Estimated by a model fitted to DFT

surrogate HSE06 run on 4H-SiC, Cl on C's site next to Sc on Si's site finished: binding energy (positive if they attract) (Cl_C(+3) + Sc_Si(-1) → Cl_C–Sc_Si(+2)) = 2.28 eV
estimated HSE06 run on monoclinic HfO2 [P21/c], Y atom occupying a Hf site next to interstitial Li finished: binding energy evaluated at the conduction band's bottom = -0.02 eV
ML-r2SCAN run on Ti [P63/mmc], Sb on the Ti site paired with a Ti vacancy, hcp finished: migration barrier = 0.76 eV
ML-predicted HSE06 run on diamond-cubic Ge [Fd-3m], Sb on Ge's site next to interstitial Na finished: neutral-state association energy = -0.03 eV
ML-r2SCAN run on TiC [Fm-3m], Ta_Ti–V_Ti pair, rock-salt finished: migration barrier = 5.65 eV
estimated HSE06 run on zinc-blende GaAs [F-43m], C occupying one Ga site immediately neighbouring La substituting for Ga (remark: shallow levels aren't counted) finished: ε(+1/0) − E_V = 1.22 eV
surrogate HSE06 run on wurtzite GaN, As_N-La_Ga complex finished: complex binding energy, As_N(+1) + La_Ga(0) → As_N–La_Ga(+1) = 0.08 eV
ML-predicted HSE06 run on wurtzite ZnO [P63mc], one Li atom in place of a host Zn atom as a nearest neighbour of an extra Co atom between lattice sites (remark: shallow levels aren't counted) finished: CBM-referenced depth of ε(+1/0) = 0.56 eV
ML-HSE06 run on BN [P63/mmc], Pd in interstitial configuration in the +2 charge state, hexagonal finished: migration barrier = 0.44 eV
ML-estimated r2SCAN run on Au, Mg_Au-V_Au pair, fcc finished: migration barrier = 0.6 eV
ML-predicted HSE06 run on zinc-blende ZnS [F-43m], complex of the C_S substitutional defect and the Y_Zn substitutional defect at nearest-neighbour separation finished: E_B (neutral) = 3.22 eV
ML-estimated HSE06 run on hexagonal La2O3, Ni_i interstitial beside manganese in place of one lanthanum atom (remark: shallow levels aren't counted) finished: E_C − ε(0/-1) = 2.16 eV
ML-estimated HSE06 run on garnet Y3Al5O12, Te_int [0] finished: energy barrier for diffusion (excluding formation) = 0.75 eV
ML-estimated r2SCAN run on WSe2 [P63/mmc], mobile interstitial As carrying total charge +3, bulk 2H finished: migration enthalpy = 1.33 eV
ML-r2SCAN run on SiO2 [P3221], interstitial H [-1], α-quartz finished: activation energy for migration = 0.77 eV
ML-predicted HSE06 run on monoclinic ZrO2, complex of C at an O site and P on the Zr site (remark: shallow levels aren't counted) finished: transition level above valence band (+3/-1) = 3.08 eV